Estimated by a model fitted to DFT

[ML-estimated r²SCAN+rVV10] orthorhombic CuTe(001) on oP10-CrB4(101): work of interfacial separation = 0.75 J/m^2
[ML-estimated r²SCAN+rVV10] hexagonal Sm(0001) on rock-salt ThSe(100): work of interfacial separation = 1.59 J/m^2
[ML-estimated r²SCAN+rVV10] hexagonal Ti2GaC(0001) on trigonal Ge2As2Te5(0001) (remark: this method failed a lab check: work of separation): work of interfacial separation = 2.62 J/m^2
[ML-estimated r²SCAN+rVV10] β-Mo2N(101) on cubic NbRuSb(100) (remark: this method failed a lab check: work of separation): work of interfacial separation = 4.07 J/m^2